Crystal & Space group & Method & E$_{vac}$ − E$_{VBM}$ [eV] \\
\hline
Bi$_2$Ta$_2$O$_7$Cl$_2$ (021) surface & C2/m & ML-r²SCAN & 7.3 \\
Mg$_2$CdF$_6$ (10$\bar{1}$1) surface & P$\bar{3}$1m & ML-r²SCAN & 8.9 \\
Li$_3$Gd(BO$_3$)$_2$ (100) surface & P2$_1$/c & ML-r²SCAN & 5.5 \\
In$_2$AsP (010) surface & Pmc2$_1$ & ML-r²SCAN & 5.2 \\